Surrogate-model predictions

crystal  theory  remark  work of separation [J/m²]
film of vanadium(100) on MgBe2N2(0001)  surrogate r2SCAN+rVV10  this method failed a lab check: work of separation  1.84
film of aluminum(100) on Cu2CdSnTe4(001)  surrogate r2SCAN+rVV10  this method failed a lab check: work of separation  0.92
film of titanium monoxide (20-1) on ScAuSn(100)  surrogate r2SCAN+rVV10  this method failed a lab check: work of separation  2.13
film of osmium(0001) on molybdenum digermanide (001)  surrogate r2SCAN+rVV10  -  4.19
film of ditantalum silicide (112) on Cu2SnTe3(121)  surrogate r2SCAN+rVV10  -  2.62
film of terbium nitride (100) on rubidium oxide (111)  surrogate r2SCAN+rVV10  -  0.43
I4/mmm VNi3(101) on P6/mmm YB2(10-11)  surrogate r2SCAN+rVV10  -  4.28
Pm-3m AuZn(110) on Fm-3m KF(100)  surrogate r2SCAN+rVV10  this method failed a lab check: work of separation  0.39
film of hexagonal niobium nitride (10-10) on indium fluoride (0001)  surrogate r2SCAN+rVV10  this method failed a lab check: work of separation  0.85
film of Ti2InN(10-10) on TaRu(101)  surrogate r2SCAN+rVV10  -  2.19
film of trinickel silicide (110) on zinc thioaluminate (110)  surrogate r2SCAN+rVV10  this method failed a lab check: work of separation  2.1
film of manganese phosphorus trisulfide (001) on Cu2CdSiTe4(103)  surrogate r2SCAN+rVV10  -  0.2
P4/mmm FeNi(001) on Fm-3m Ag(111)  surrogate r2SCAN+rVV10  -  2.75
film of lithium(100) on RuGe(100)  surrogate r2SCAN+rVV10  this method failed a lab check: work of separation  2.31
aluminum(111) on wolframite-structured magnesium tungstate (−111)  surrogate r2SCAN+rVV10  this method failed a lab check: a work of adhesion's change between two substrates  0.9
film of tantalum ditelluride (20-1) on β-MoTe2(001)  surrogate r2SCAN+rVV10  -  0.34
I4/mcm Hf2Ge(112) on C2/c CaAl4O7(100)  surrogate r2SCAN+rVV10  this method failed a lab check: work of separation  1.63
film of dititanium carbide (111) on HoTl(111)  surrogate r2SCAN+rVV10  -  3.04
film of zirconium diselenide (0001) on tungsten disulfide (0001)  surrogate r2SCAN+rVV10  -  0.29
Pm-3m TiRe(111) on Fm-3m MgSe(100)  surrogate r2SCAN+rVV10  this method failed a lab check: work of separation  1.79
film of niobium carbide (100) on NbRu(101)  surrogate r2SCAN+rVV10  -  3.69
film of Zr2InN(0001) on titanium diantimonide (112)  surrogate r2SCAN+rVV10  -  3.37
film of cobalt(II,III) oxide (111) on disilicon dinitride oxide (100)  surrogate r2SCAN+rVV10  -  1.96
film of copper scandium oxide (10-10) on indium nitride (11-20)  surrogate r2SCAN+rVV10  -  0.85